According to ML-r²SCAN, glassy Si₂₄.₇Sc₇.₈Ti₂.₈O₆₀.₈N₃.₉ (remark: a learned potential made the glass) has a predicted band gap (tail states included) of 3.04 eV.
At the ML-HSE level, amorphous tantalum silicon aluminum oxynitride (Ta0.41Si0.32Al0.27O1.455N0.41) (remark: a learned potential made the glass) shows a predicted band gap (tail states included) of 3.67 eV.